Neural-network predictions (not simulated directly):

[ML-r²SCAN] BaYAu2 [P4/mmm, tetragonal]: Debye temperature = 163 K
[ML-r²SCAN] BaLa2Zn [I4/mmm]: Debye temperature = 158 K